Surrogate-model predictions

Task: estimate the estimated r2SCAN+rVV10 result for P63/mmc Zr(10-10) on I4/mcm Hf2Si(101).
Answer: work of separation 3.61 J/m²

Q: What does estimated r2SCAN+rVV10 give for the CoSn2 (101) (I4/mcm)/CdSe (110) (F-43m) interface (remark: this method failed a lab check: work of separation)?
A: The work of separation is 0.56 J/m².

Task: estimate the estimated r2SCAN+rVV10 result for the TiGa3 (001) (I4/mmm)/NbB2 (0001) (P6/mmm) interface.
Answer: work of separation 4.62 J/m²

Task: estimate the estimated r2SCAN+rVV10 result for the NbP (001) (I4_1md)/KAlF4 (001) (P4/mbm) interface (remark: this method failed a lab check: work of separation).
Answer: work of separation 0.19 J/m²